Calculated results with some random noise added

At the approximate HSE06 hybrid DFT level, Nb on Hf's site next to a vacancy of O in monoclinic HfO2 (space group P21/c) shows a transition level above valence band (+2/+1) of 3.35 eV.
According to approximate HSE06 hybrid DFT, a defect pair of Si-site Hf and interstitial O (Hf_Si–Oᵢ) in alpha-quartz SiO₂ (remark: Hf_Si–O_i(+1) is lower with its parts further apart) has a transition level below conduction band (+1/0) of 6.26 eV.